Estimated by a model fitted to DFT

zinc-blende AlAs, P atom at an interstitial site with charge +1; surrogate r2SCAN; migration barrier 0.82 eV
zinc-blende ZnTe, mobile interstitial Sc [+1]; ML-estimated HSE06; diffusion barrier 1.24 eV
zinc-blende GaAs, nearest-neighbour pair of substitutional Ti on the Ga site and In substituting for Ga; ML-estimated HSE06 (remark: shallow levels aren't counted); ε(+1/0) − E_V 0.68 eV
bixbyite Y2O3, Ge occupying one Y site directly beside Ba substituting for Y; ML-estimated HSE06; binding energy (attraction positive) for Ba_Y(-1) + Ge_Y(+1) → Ba_Y–Ge_Y(0) 0.75 eV
monoclinic ZrO2 (P21/c), complex of W replacing a Zr atom and a F interstitial; estimated HSE06 (remark: shallow levels aren't counted); +2/+1 level relative to the VBM 0.66 eV
rutile GeO2 (P42/mnm), Ge_O-Sn_Ge complex; ML-estimated HSE06; binding energy when E_F lies at mid-gap 0.41 eV
alpha-quartz SiO2, nearest-neighbor pair of an O_i interstitial and a Be_i interstitial; surrogate HSE06; binding energy (positive if they attract) (Be_i(+2) + O_i(-1) → Be_i–O_i(+1)) 3.61 eV
anatase TiO2, As substituting for O directly beside the Ti vacancy; ML-predicted HSE06 (remark: shallow levels aren't counted); -1/-3 ionization level above the VBM 3.08 eV
rock-salt MgO, Zr on Mg's site next to interstitial O; ML-predicted HSE06 (remark: shallow levels aren't counted); 0/-1 ionization level above the VBM 5.83 eV
CuAu-I ordered InGaAs2 (P-4m2), substitutional manganese on the gallium sublattice beside a Ge_In substitution, an ordered alloy; ML-estimated HSE06; pair binding energy at total charge 0 0.3 eV
wurtzite BeO, Na on the Be sublattice paired with Y at a site normally held by Be at nearest-neighbour distance; estimated HSE06; charge-conserving binding energy for Na_Be(-1) + Y_Be(+1) → Na_Be–Y_Be(0) 0.79 eV
InGaZnO4 (P2/m), single Be atom replacing Zn immediately neighbouring the Mg-on-Ga substitution, an ordered alloy; ML-predicted HSE06; charge-conserving binding energy for Be_Zn(0) + Mg_Ga(-1) → Be_Zn–Mg_Ga(-1) 0.06 eV